| compound | space group | theory | mean atomic volume [Å3/atom] |
|---|---|---|---|
| ZrTiCSb | P21 | ML-r2SCAN | 16.8 |